Values estimated by a neural network for materials that may not exist (not simulated directly)

We ran ML-r²SCAN on Mg₅Si₃Sr (space group Cmcm, #63) and found that its vibrational free energy (298 K) is -5 meV/atom.

We ran ML-r²SCAN on CsF₈Re (space group P4/nmm, #129) and found that its vibrational free energy (298 K) is 7 meV/atom.

When MgRb₂Se₄Zn₂ (space group Pc, #7) is calculated with ML-r²SCAN+rVV10, the vibrational free energy (298 K) is -47 meV/atom.

We ran ML-r²SCAN+U+rVV10 on Br₈Sc₂Ti (space group P2, #3) and found that its vibrational free energy (298 K) is -44 meV/atom.

We ran ML-r²SCAN+U+rVV10 on B₂Br₈Ti (space group C2/c, #15) and found that its vibrational free energy (298 K) is -28 meV/atom.

We ran ML-r²SCAN on O₈PdTiZr₂ (space group C222, #21) and found that its vibrational free energy (298 K) is 46 meV/atom.

When MgCdSe2 (space group I-42d) is calculated with ML-r²SCAN+rVV10, the vibrational free energy (298 K) is -34 meV/atom.

When Ca4SiCO8 (space group P-1) is calculated with ML-r²SCAN, the vibrational free energy (298 K) is 58 meV/atom.

When Ba₆Cs₃KO₁₈ (space group P2/m, #10) is calculated with ML-r²SCAN, the vibrational free energy (298 K) is -5 meV/atom.

We ran ML-r²SCAN on Ba₃F₂In₂O₅ (space group I4/mmm, #139) and found that its vibrational free energy (298 K) is -5 meV/atom.

When La₂MgO₆Pt (space group R3̄, #148) is calculated with ML-r²SCAN, the vibrational free energy (298 K) is 28 meV/atom.

When CrHgS₄V (space group Imma, #74) is calculated with ML-r²SCAN, the vibrational free energy (298 K) is -5 meV/atom.

We ran ML-r²SCAN+U+rVV10 on AlCr₇Nd₈O₂₄ (space group P1̄, #2) and found that its vibrational free energy (298 K) is 41 meV/atom.

When Sc2CeO5 (space group C2/c) is calculated with ML-r²SCAN, the vibrational free energy (298 K) is 36 meV/atom.

When YAuIn (space group Pnma) is calculated with ML-r²SCAN, the vibrational free energy (298 K) is -58 meV/atom.

We ran ML-r²SCAN on CdS4O13 (space group C2/c) and found that its vibrational free energy (298 K) is 68 meV/atom.

We ran ML-r²SCAN on Al₂BaHfO₆ (space group C2, #5) and found that its vibrational free energy (298 K) is 45 meV/atom.

When As₁₂Ru₄Sr (space group Im3̄, #204) is calculated with ML-r²SCAN, the vibrational free energy (298 K) is -12 meV/atom.

We ran ML-r²SCAN on BaTe4O13 (space group C2/m) and found that its vibrational free energy (298 K) is 48 meV/atom.

When Ga₂Mn₃O₁₂Si₃ (space group Ia3̄d, #230) is calculated with ML-r²SCAN+U, the vibrational free energy (298 K) is 60 meV/atom.

When CuMoO₆Pu (space group P2₁2₁2, #18) is calculated with ML-r²SCAN+rVV10, the vibrational free energy (298 K) is 33 meV/atom.

When BrNZr (space group Fmm2, #42) is calculated with ML-r²SCAN+rVV10, the vibrational free energy (298 K) is 13 meV/atom.

We ran ML-r²SCAN on Ta3Ag2Ir3O11 (space group Cmcm) and found that its vibrational free energy (298 K) is 26 meV/atom.

When Ba₃Se₅Te (space group I4/mcm, #140) is calculated with ML-r²SCAN+rVV10, the vibrational free energy (298 K) is -63 meV/atom.

We ran ML-r²SCAN+U on AlO₆PdSb (space group P3̄1c, #163) and found that its vibrational free energy (298 K) is 65 meV/atom.

When MgN₂Zr (space group R3̄m, #166) is calculated with ML-r²SCAN, the vibrational free energy (298 K) is 47 meV/atom.

When AsBa₂GaO (space group P2₁/m, #11) is calculated with ML-r²SCAN+rVV10, the vibrational free energy (298 K) is -39 meV/atom.

When Ba₂MgO₃ (space group Imm2, #44) is calculated with ML-r²SCAN, the vibrational free energy (298 K) is 2 meV/atom.

We ran ML-r²SCAN on NaBa2Sr2SiS4 (space group P2) and found that its vibrational free energy (298 K) is -30 meV/atom.

We ran ML-r²SCAN on CaNb2S4 (space group Pnnm) and found that its vibrational free energy (298 K) is 15 meV/atom.

We ran ML-r²SCAN+rVV10 on C9H13NO2S (space group P21) and found that its vibrational free energy (298 K) is 191 meV/atom.